Output of a DFT surrogate for real and hypothetical materials (not simulated directly)

In0.125Ga0.875As0.6875P0.3125/In0.0625Ga0.9375As0.0625P0.9375 on In0.625Al0.375P(001) by ML-HSE06 + SOC (remark: this method failed a lab check) => hole barrier from the first layer into the second 0.13 eV
wurtzite-stannite Ag2HgSnS4, mercury-on-tin antisite (Hg_Sn), in the growth that favours it most by ML-r2SCAN+rVV10 with HSE06 band edges (remark: further charges may be stable) => formation energy with Fermi level in mid gap 1.57 eV
amorphous Co58B36Si6 by ML-r²SCAN (remark: a learned potential made the glass) => density 7.53 g/cm³
SrCO3 (101) [Pnma]/Zr2Si (211) [I4/mcm] interface, fit 3 by ML-r2SCAN+rVV10 (remark: this method failed a lab check) => work of separation 1.05 J/m²